Estimated by a model fitted to DFT

ZrO2, Mo(i)^+4, tetragonal; ML-estimated HSE06; hopping barrier for long-range diffusion 2.43 eV